| compound | symmetry | case | method | remark | result |
|---|---|---|---|---|---|
| monoclinic Rh2CdGeTeS3 | Cm | - | ML-r2SCAN+rVV10 | - | directionally averaged lattice thermal conductivity κl at room temperature for a monoisotopic composition (Peierls–Boltzmann equation, r2SCAN) 5.2 W/mK |
| tetragonal Li6MoO6 | P4_2 | - | ML-r2SCAN | - | high-frequency dielectric constant 3.61 |
| tetragonal Nb7Ag3Bi4S16 | P4_1 | - | ML-r2SCAN | - | incompressibility 66 GPa |
| orthorhombic La12Mg3Ag9Os4Ru8 | Pmmm | - | ML-r2SCAN | - | incompressibility 83 GPa |
| monoclinic Tl3InSb2O2Se4 | C2/m | (2 0 -1)-oriented surface | ML-r2SCAN | - | VBM depth below vacuum 4.67 eV |
| tetragonal CaRhAlSi2 | I-4m2 | - | ML-r2SCAN | - | electron-phonon resistivity at 300 K 22.9 micro-ohm cm |
| ZrMo2 in contact with gallium nitride (10-10) | - | - | ML-r2SCAN with HSE06 band edges | this method failed a lab check | Schottky barrier Φn 0.78 eV |
| non-crystalline silicon aluminum oxynitride (Al/(Si+Al) = 0.32, N/(N+O) = 0.22) | - | - | ML-r2SCAN | a learned potential made the glass | estimated band gap Eg including band-tail states 3.87 eV |
| orthorhombic BaAg2SbSe4 | I222 | - | ML-r2SCAN+rVV10 | - | ΔEf -0.71 eV/atom |
| orthorhombic MgCrO4 | Cmcm | - | ML-r2SCAN+U and HSE06 | - | low-frequency dielectric constant 6.9 |
| Cd2SnO4 | I-4 | Nb on Sn's site | ML-DD-RSH-CAM | further charges may be stable | (1+/0) defect level above the top of the valence band 3.19 eV |
| In0.125Al0.1875Ga0.6875As/Ga0.8125Al0.1875P heterojunction, pseudomorphic on Ge(110) | - | - | ML-HSE06+SOC | this method failed a lab check | conduction band lineup (Al0.1875Ga0.8125P measured from In0.125Al0.1875Ga0.6875As) 0.05 eV |
| non-crystalline Sn0.88Hf0.12O2 | - | - | ML-r2SCAN+rVV10 | a learned potential made the glass | Young's modulus E 131 GPa |
| orthorhombic TaMnZn | Cmcm | - | ML-r2SCAN | - | rigidity modulus 87 GPa |
| amorphous Si80B20 oxynitride with 44% N | - | - | ML-r2SCAN+rVV10 | a learned potential made the glass | formation energy relative to the pure elements -1.96 eV/atom |
| Al0.75In0.25P/Zn0.8125Cd0.1875S0.3125Se0.6875 heterojunction, pseudomorphic on Si0.5Ge0.5(001) | - | - | ML-HSE06+SOC | this method failed a lab check | conduction band lineup (Zn0.8125Cd0.1875S0.3125Se0.6875 measured from In0.25Al0.75P) -0.07 eV |